Properties predicted by machine learning for possibly hypothetical materials

Calculations on LuRbS2 (R-3m) with ML-r2SCAN+rVV10 yield an effective mass of a hole (m*h) of 0.83 m_0.

With ML-r2SCAN meta-GGA, we obtain for a-Se0.8In0.13Y0.07 (remark: a learned potential made the glass) a static dielectric constant of 14.4.

Calculations on BaSr6PbBe4Ti7O26 (Cm) with ML-DFT (PBEsol) yield a bulk elastic modulus of 141 GPa.

Calculations on the InGaP2(001) [zincblende (100)]/HgCdO2(100) heterointerface with ML-r2SCAN+rVV10 with HSE06 band edges yield a valence-band offset (InGaP2 minus HgCdO2) of 1.34 eV.

Calculations on Cs incorporated on the Ba sublattice (Cs_{Ba}) in GaInBa2O5 (Imma) with ML-DD-RSH-CAM (remark: further charges may be stable) yield a charge-state transition level (0/-) referenced to the VBM of 1.03 eV.

With ML-r2SCAN+rVV10, we obtain for Pb2ZrTiO6(110) [perovskite (100)] covered by RhTe(10-11) (remark: this method failed a lab check) an interfacial work of separation of 0.79 J m-2.

Calculations on a-Si0.89Al0.11O1.94 with ML-r2SCAN+rVV10 (remark: a learned potential made the glass) yield a formation energy E_f of -2.98 eV atom⁻¹.

With ML-r2SCAN meta-GGA, we obtain for Y3AgAl5 (P-62m) a shear modulus of elasticity of 57 GPa.

With ML-r2SCAN+rVV10, we obtain for RbKAsGe2 (Fmmm) an estimated VBM–CBM gap of 0.64 eV.

Calculations on orthorhombic NiMnSi with ML-r2SCAN meta-GGA yield a free-carrier plasma frequency of 3.26 eV.

Calculations on SiO2/HfO2 (amorphous, oxide dipole layer with Gd/Ho = 75/25) with ML-r2SCAN meta-GGA (remark: a learned potential made the glass; this method failed a lab check; the HfO2 is largely crystalline) yield a threshold voltage shift ΔVth of -0.419 V.

With ML-r2SCAN meta-GGA, we obtain for IrFe3Zr2Eu6C6 (Cm) a formation energy of -0.26 eV atom⁻¹.

Calculations on single-layer PdS2 supported on VSe2 with ML-r2SCAN+rVV10 with HSE06 band edges (remark: this method failed a lab check) yield an n-type Schottky barrier of 1.17 eV.

With ML-HSE06 hybrid DFT, we obtain for AlScCdS2Se2 (P1) a high-frequency dielectric constant of 5.68.

With ML-HSE06 with spin–orbit coupling, we obtain for InAsP (P fraction 0.6875)/AlAs (substrate: InP(001)) (remark: this method failed a lab check) a valence-band offset (InAs0.3125P0.6875 minus AlAs) of 0.14 eV.

Calculations on amorphous Mg0.8Hf0.2O1.2 on monolayer MoTe2 with ML-r2SCAN with hybrid band edges (remark: a learned potential made the glass; this method failed a lab check) yield a CBO (Mg0.8Hf0.2O1.2 relative to MoTe2) of 2.52 eV.